* NdIn7V8O32 (I-4): ML-DFT (r2SCAN) modulus of rigidity (G) 49 GPa
* ReMn3As4(021) slab (Pm): ML-DFT (r2SCAN) surface energy γ 0.94 J/m^2
* CuRuTaO6 (Pc): ML-r²SCAN+U predicted bandgap 0.45 eV
* BaSr2Ti2ZrO9 (P4/mmm): ML-hybrid DFT (HSE06) predicted bandgap 3.45 eV